Output of a DFT surrogate for materials that may not exist:

[ML-r2SCAN meta-GGA] La3Ti (Pnma), La and Ti on each other's sites, charge: 0: energy to exchange two nearby atoms = 0.90 eV